# A fitted model's guesses for real and hypothetical materials (not calculations)

We ran ML-r²SCAN on cubic Dy$_2$Zr$_2$O$_7$ (space group Fd$\bar{3}$m) and found that its static permittivity is 40.7.
We ran ML-r²SCAN on monoclinic KNaTa$_2$Si$_4$O$_{14}$ (space group Pc) and found that its static permittivity is 10.7.
We ran ML-r²SCAN on monoclinic LaGaN$_2$ (space group P2$_1$/c) and found that its static permittivity is 28.5.
When NaNi2IO6 (space group R3) is calculated with ML-r2SCAN+U and HSE06, the static permittivity is 8.4.
When triclinic Cd$_5$Ga$_2$Ag$_2$Hg$_3$Te$_{12}$ (space group P1) is calculated with ML-HSEsol, the static permittivity is 12.7.
When monoclinic Mg$_2$Nb$_3$O$_8$ (space group C2/m) is calculated with ML-r2SCAN+U, with HSE06's ε∞, the static permittivity is 19.5.
When tetragonal AlOI (aluminum oxyiodide) (space group P4/nmm) is calculated with ML-r2SCAN and r2SCAN+rVV10, the static permittivity is 7.9.
We ran ML-r2SCAN and r2SCAN+rVV10 on Sr2CaMgZn2Cl12 (space group P-1) and found that its static permittivity is 7.0.
We ran ML-r2SCAN and PBEsol+U on monoclinic La$_2$YCrTe$_6$ (space group P2$_1$/c) and found that its static permittivity is 25.0.
When monoclinic AlIn$_3$Co$_2$Se$_6$S$_2$ (space group P2$_1$) is calculated with ML-r2SCAN and r2SCAN+rVV10, the static permittivity is 9.8.
When monoclinic Al$_2$O$_2$(TeO$_3$) (space group P2$_1$/c) is calculated with ML-r2SCAN+U, with HSE06's ε∞, the static permittivity is 9.8.
We ran ML-r2SCAN and r2SCAN+rVV10 on orthorhombic PoS (polonium monosulfide) (space group P2$_1$2$_1$2$_1$) and found that its static permittivity is 23.4.
When Al2GeO4F2 (space group Pnma) is calculated with ML-r²SCAN, the static permittivity is 6.7.
We ran ML-r²SCAN on monoclinic TiIn$_9$SnSb$_3$O$_{25}$ (space group P2$_1$/c) and found that its static permittivity is 20.1.
When Na5Ag3S4 (space group P42/nmc) is calculated with ML-r2SCAN and r2SCAN+rVV10, the static permittivity is 8.0.
When trigonal PdAs$_2$S$_4$ (space group P3) is calculated with ML-r2SCAN and r2SCAN+rVV10, the static permittivity is 11.1.